Predictions of a model fitted to DFT for known or invented materials (not simulated directly):

With ML-HSE06, we obtain for C14H9F3N4O (space group P-1, no. 2) an α_el of 27.2 Å³ per formula unit. With ML-HSE06, we obtain for PbHfO4 (space group I41md) an α_el of 10.9 Å³ per formula unit. Calculations on Sr3Sb2Te2S4 (space group P21) with ML-HSE06 yield an α_el of 54.5 Å³ per formula unit. Calculations on Ca(SCP)2 (space group C2/c) with ML-HSE06 yield an α_el of 17.1 Å³ per formula unit. With ML-r2SCAN and r2SCAN+rVV10, we obtain for SnMgAg2Te4 (space group I-42m, no. 121) an α_el of 47.7 Å³ per formula unit. Calculations on Ni2MoO7S (space group P21, no. 4) with ML-HSE06 yield an α_el of 15.0 Å³ per formula unit. With ML-r2SCAN, we obtain for CuBe2GaSe4 (space group I-42m) an α_el of 24.7 Å³ per formula unit. Calculations on Ba2Ta6Te21Se2 (space group C2/m, no. 12) with ML-r2SCAN yield an α_el of 85 Å³ per formula unit. Calculations on CaNaN (space group F-43m, no. 216) with ML-HSE06 yield an α_el of 6.00 Å³ per formula unit. Calculations on V2BaO6 (space group P1, no. 1) with ML-r2SCAN yield an α_el of 15.8 Å³ per formula unit. With ML-HSE06, we obtain for In2Sr2MgO6 (space group I4mm, no. 107) an α_el of 17.3 Å³ per formula unit. Calculations on Ti2MgBa2O7 (space group P-421m, no. 113) with ML-HSE06 yield an α_el of 20.2 Å³ per formula unit. Calculations on Rb2O (space group R-3m, no. 166) with ML-r2SCAN and r2SCAN+rVV10 yield an α_el of 7.9 Å³ per formula unit. With ML-r2SCAN and HSE06, we obtain for LiO2 (space group Pbca, no. 61) an α_el of 2.90 Å³ per formula unit. Calculations on Al2GaAs3 (space group Cc, no. 9) with ML-r2SCAN yield an α_el of 24.5 Å³ per formula unit. Calculations on AlCuGeS4 (space group I-4, no. 82) with ML-HSE06 yield an α_el of 20.4 Å³ per formula unit. Calculations on Cu3ZrBO4 (space group C2/c, no. 15) with ML-HSE06 yield an α_el of 15.6 Å³ per formula unit. Calculations on As3NbO7 (space group C2221) with ML-HSE06 yield an α_el of 20.2 Å³ per formula unit. With ML-HSE06, we obtain for In3FeO6 (space group C2/m, no. 12) an α_el of 15.8 Å³ per formula unit. Calculations on YTbS3 (space group Pnma, no. 62) with ML-HSE06 yield an α_el of 17.2 Å³ per formula unit. Calculations on Cs3Al2As3 (space group P21/m) with ML-r2SCAN and r2SCAN+rVV10 yield an α_el of 39.8 Å³ per formula unit. With ML-r2SCAN+U and HSE06, we obtain for MoLa3O6 (space group R-3, no. 148) an α_el of 20.3 Å³ per formula unit. With ML-HSE06, we obtain for Ba2MgZr2O7 (space group P-421m) an α_el of 21.0 Å³ per formula unit. With ML-HSE06, we obtain for NaO2 (space group Pbca) an α_el of 3.35 Å³ per formula unit.